Estimates, from a fitted model

# ML-estimated shear modulus G [GPa]; ML-estimated melting point [kelvins]; ML-estimated atomic volume [Å³ per atom]
CuI2 (P4_2/mnm, no. 136): 8.6 667 32.0
Hf2N2O: 96 2758 12.50
TaCr2NO8 (P42/mnm): 83 1609 10.74
K0.6Rb0.4TlO: 10.8 825 24.1
SrLa2Al2Si2O11: 75 1963 11.97
Na3As5S6O20: 14.1 638 14.86
Co2S3: 60 1317 14.78
CaMnAsHCl5: 9.5 607 23.7